{"formula": "orthorhombic BaI2", "sg": "Pbca", "xc": "ML-r2SCAN+rVV10", "Debye temperature of the mean phonon frequency [K]": 132}